amorphous SiO2/HfO2 with a mixed-oxide dipole layer (75% Th, 25% B) by ML-r2SCAN (remark: a learned potential made the glass; this method failed a lab check; the HfO2 is largely crystalline) -> ΔV_th -0.379 V
GeSb2Te4 (R3m), substitutional Se on the Sb site, in the growth that favours it most by ML-r²SCAN+rVV10 with HSE06 band edges (remark: further charges may be stable) -> defect formation energy E^f for a mid-gap Fermi level 0.69 eV